Bi5ZnIn2 [P4/mnc] | ML-r²SCAN | width of hyperbolic range: 0.00 eV
monoclinic Ga1 La3 P2 Si4 [C2/m] | ML-r²SCAN | width of hyperbolic range: 0.00 eV
orthorhombic Ba1 Rh1 Si2 [Pnma] | ML-r²SCAN | width of hyperbolic range: 0.00 eV
orthorhombic Ag7 La1 [Immm] | ML-r²SCAN | width of hyperbolic range: 0.00 eV
monoclinic Ir2 Ru1 Te6 [C2/m] | ML-r2SCAN+rVV10 | width of hyperbolic range: 0.00 eV
hexagonal Bi5 Hf1 Ti3 [P6₃/mcm] | ML-r2SCAN+rVV10 | width of hyperbolic range: 0.00 eV
Nd8Mn15Pd9Pt5Rh3 [P3m1] | ML-r²SCAN | width of hyperbolic range: 0.00 eV
hexagonal Ba1 In1 Sb1 [P6₃/mmc] | ML-r²SCAN | width of hyperbolic range: 0.00 eV
rhombohedral Al2 Ca1 Cu4 Mg1 [R3̄m] | ML-r²SCAN | width of hyperbolic range: 0.00 eV
tetragonal Fe1 Ge3 Nd1 [I4mm] | ML-r²SCAN | width of hyperbolic range: 0.00 eV
Zn2As3Pt4 [P4/nmm] | ML-r²SCAN | width of hyperbolic range: 0.00 eV
orthorhombic Ba2 Ga3 Ni1 [Fmmm] | ML-r²SCAN | width of hyperbolic range: 0.00 eV
monoclinic Ag8 In1 Zn2 [C2/m] | ML-r²SCAN | width of hyperbolic range: 0.00 eV
tetragonal Au2 Ca1 Si2 [I4/mmm] | ML-r²SCAN | width of hyperbolic range: 0.00 eV
hexagonal ordered Hf₂In₀.₅Ga₀.₅Mo [P6₃/mmc] | ML-r²SCAN | width of hyperbolic range: 0.00 eV
hexagonal As4 Ge1 Ti1 Zr4 [P6₃mc] | ML-r²SCAN | width of hyperbolic range: 0.00 eV
triclinic ordered LaSmAl₀.₅In₀.₅Ag₂ [P1] | ML-r²SCAN | width of hyperbolic range: 0.00 eV
tetragonal Cu1 Ni24 Si1 Ta15 [P4/nmm] | ML-r²SCAN | width of hyperbolic range: 0.00 eV
Y2ZrIr3Si4 [P-4m2] | ML-r²SCAN | width of hyperbolic range: 0.00 eV
orthorhombic Cu6 In1 Rh6 [Immm] | ML-r²SCAN | width of hyperbolic range: 0.00 eV
BaNiAl3 [Pmmn] | ML-r²SCAN | width of hyperbolic range: 0.00 eV
tetragonal Ba1 Mo4 Pd18 Y1 Zn4 [P4/mmm] | ML-r²SCAN | width of hyperbolic range: 0.00 eV
Hf3NbPt2N [Immm] | ML-r²SCAN | width of hyperbolic range: 0.00 eV
trigonal Al2 Cu1 Pd2 [P3̄m1] | ML-r²SCAN | width of hyperbolic range: 0.00 eV
tetragonal La1 Mg1 Si2 Ti1 [I4̄m2] | ML-r²SCAN | width of hyperbolic range: 0.00 eV
tetragonal As2 Bi2 Co1 P4 Zr10 [P4] | ML-r²SCAN | width of hyperbolic range: 0.00 eV
tetragonal Al9 Zn2 Zr1 [P4/mmm] | ML-r²SCAN | width of hyperbolic range: 0.00 eV
rhombohedral Mn2 N5 Sn2 Ti8 V2 [R3m] | ML-r²SCAN | width of hyperbolic range: 0.00 eV
Hf2Mg3Al18Sn2Pd7 [P-6m2] | ML-r²SCAN | width of hyperbolic range: 0.00 eV
trigonal Al1 O21 Pt3 V6 [P3̄m1] | ML-r²SCAN | width of hyperbolic range: 0.01 eV
orthorhombic Al1 In2 Sc2 Sn3 [Pmmm] | ML-r²SCAN | width of hyperbolic range: 0.00 eV
Zr5GaZn4 [P4/mmm] | ML-r²SCAN | width of hyperbolic range: 0.00 eV